Rough figures, taken from calculations and perturbed at random

Compound, Space group, System, Method, Result
hafnium zirconate, Pc, "tantalum–lanthanum complex (Ta_Hf–La_Zr), ordered alloy structure", approximate HSE06 hybrid DFT, trap level E_t − E_v (0/−) 4.67 eV
o-hafnium(IV) oxide, Pca2_1, magnesium–carbon complex (Mg_Hf–C_O), approximate HSE06 hybrid DFT, trap level E_t − E_v (4+/2+) 2.33 eV
zinc-blende InP, F-43m, Be on In's site next to P on In's site, approximate HSE06 hybrid DFT, trap level E_t − E_v (0/−) 1.61 eV
m-zirconium(IV) oxide, -, vacancy–vacancy complex (V_Zr–V_O), approximate HSE06 hybrid DFT, trap level E_t − E_v (2−/3−) 5.48 eV